These calculated values have been blurred a little, so none is exact.

For the p-type Schottky barrier of Pm-3n V3Si(100) on P4/nmm LaSF(001) (remark: this method failed a lab check: a barrier's change between two metals on one substrate), approximate r²SCAN+rVV10 with HSE06 band edges yields 2.57 eV.
For Mn migration by the vacancy mechanism in Ni (Fm-3m, fcc, on Ni's site, paired with a vacancy of Ni), the approximate r2SCAN meta-GGA energy barrier for three-dimensional migration is 1.27 eV.
For reference, the approximate r²SCAN with HSE06 band edges p-type Schottky barrier for crystalline Mo3WC4 on amorphous ZrO2 with 4.5 O/nm² between them (remark: a learned potential made the glass; doubtful) is about 3.90 eV.
In the case of the tin-aluminum pair (Sn_{Ga}–Al_{Ga}) in gallium nitride, the binding energy (EF at the CBM, energy released on pairing) from approximate HSE06 hybrid DFT is about -0.1 eV.
With exchange and correlation described by approximate r2SCAN meta-GGA, the grain boundary segregation free energy for Hg in hcp Co at 500 K is about -0.5 eV.
We report the approximate HSE06 hybrid DFT triple acceptor level (2-/3-) above Ev for W on Mo's site next to a vacancy of Mo in 2H-MoS2 (P63/mmc) (remark: W_Mo–v_Mo(-3) may not be converged) as 1.61 eV.
For interstitial nitrogen diffusion in bulk 2H-tungsten disulfide (singly negative), the 2D migration barrier in the (0 0 1) plane expected from approximate HSE06 hybrid DFT is about 2.69 eV.
Result for a GaSe/Mo0.25W0.75Se2 van der Waals heterostructure (remark: this method failed a lab check: barrier for holes), approximate r²SCAN+rVV10 with HSE06 band edges level, valence band offset (Mo0.25W0.75Se2 relative to GaSe): about 0.71 eV.
We consider interstitial bromine diffusion in hexagonal boron nitride (singly negative), for which the approximate HSE06 hybrid DFT 2D migration barrier in the (0 0 1) plane is about 0.2 eV.
The short answer is that the approximate HSE06 hybrid DFT binding energy (neutral defects, energy released on pairing) for the calcium-aluminum pair (Ca_{Ga}–Al_{Ga}) in gallium nitride is -0.3 eV.
Q: What is the approximate HSE06 + SOC conduction band offset (AlSb relative to In0.3125Al0.625Ga0.0625Sb) for the In0.3125Al0.625Ga0.0625Sb/AlSb interface, pseudomorphic on GaSb(001)? A: about 0.03 eV.
For the n-type Schottky barrier of Rh(100) [Fm-3m] on PbSe(100) [Fm-3m] (remark: this method failed a lab check: a barrier's change between two metals on one substrate), approximate r²SCAN+rVV10 with HSE06 band edges yields 0.0 eV.
As for interstitial arsenic diffusion in gallium nitride (triply positive), the 2D migration barrier in the (0 0 1) plane with approximate HSE06 hybrid DFT comes out at about 1.39 eV.
For the vacancy-silicon pair (V_{Al}–Si_{Al}) in rhombohedral lanthanum aluminate (R-3c, #167) (remark: the host may rearrange around Si_Al–v_Al(+2); the host may rearrange around Si_Al–v_Al(+1)), we find the approximate HSE06 hybrid DFT double donor level (2+/+) above Ev to be 0.3 eV.
The short answer is that the approximate r²SCAN+rVV10 with HSE06 band edges conduction band offset (BaPbO3 relative to InGaSb2) for a film of BaPbO3(121) [Imma] on InGaSb2(112) [P-4m2] [zincblende (110)] is -0.75 eV.
According to approximate r²SCAN+rVV10 with HSE06 band edges, the n-type Schottky barrier for LaSe(100) [Fm-3m] on SiGe(110) [F-43m] (remark: this method failed a lab check: a barrier's change between two metals on one substrate) equals about 1.18 eV.
